Surrogate-model predictions for possibly hypothetical materials.

When HfS8Th3 in P21/m is calculated with ML-r2SCAN+rVV10 and r2SCAN, the strongest infrared line is 183 cm-1.
When Pd4AgSb in C2/m is calculated with ML-DFT-r2SCAN, the width of hyperbolic range is 0.000 eV.
We ran ML-r2SCAN+U and HSE06 on LaMnO6RbSn in P1 and found that its strongest infrared line is 376 cm-1.
We ran ML-DFT-r2SCAN on Au7Si2Y in I4/mmm and found that its reflectance (550 nm) is 62.0 %.